Machine-learning estimates, not calculations

* 4H-carborundum [P63mc], complex formed by a substitutional Mg impurity at the Si site and a F interstitial: ML-hybrid DFT (HSE06) association energy (energy released on pairing) for neutral pair from neutral constituents 3.21 eV